{"compound": "Zn₄FeCu₃Sn₄", "space_group": "I4/mcm", "method": "ML-r2SCAN", "intraband plasma energy at the r2SCAN level [eV]": 4.2}
{"compound": "HoIr₆Si₄", "space_group": "P-6m2", "method": "ML-r2SCAN", "intraband plasma energy at the r2SCAN level [eV]": 2.9}
{"compound": "Np₄Cu₂O", "space_group": "I4/mmm", "method": "ML-r2SCAN", "ħω_p [eV]": 2.3}
{"compound": "Ba8As5Te", "space_group": "I-4", "method": "ML-r²SCAN+rVV10", "ħω_p [eV]": 1.2}
{"compound": "Co2MoAl", "space_group": "P4/mmm", "method": "ML-r2SCAN", "ħω_p [eV]": 4.6}
{"compound": "GdErZn₄Rh₆", "space_group": "P-1", "method": "ML-r2SCAN", "ħω_p [eV]": 3.6}
{"compound": "Nb₆MoRu", "space_group": "I4/mmm", "method": "ML-r2SCAN", "ħω_p [eV]": 6.1}
{"compound": "Ta₄V₂Si₅C₂S", "space_group": "P-6m2", "method": "ML-r2SCAN", "ħω_p [eV]": 3.4}
{"compound": "ScZrBa₂", "space_group": "Cmmm", "method": "ML-r2SCAN", "ħω_p [eV]": 2.2}
{"compound": "Co₄RuGa₅", "space_group": "P4/mmm", "method": "ML-r2SCAN", "ħω_p [eV]": 3.7}
{"compound": "Ba₂YMgIn₄", "space_group": "P4/mmm", "method": "ML-r2SCAN", "ħω_p [eV]": 4.0}
{"compound": "Sc2SbPt6", "space_group": "C2/m", "method": "ML-r2SCAN", "ħω_p [eV]": 3.4}
{"compound": "Mo₃Ge₅", "space_group": "P3m1", "method": "ML-r2SCAN", "ħω_p [eV]": 2.2}
{"compound": "Zn₈Ag₂Pd₃Au₃", "space_group": "R-3m", "method": "ML-r2SCAN", "ħω_p [eV]": 7.2}
{"compound": "Y₈NSe₄Po₃", "space_group": "R-3m", "method": "ML-r2SCAN", "ħω_p [eV]": 2.3}
{"compound": "HfIn₄Li", "space_group": "F-43m", "method": "ML-r2SCAN", "ħω_p [eV]": 4.5}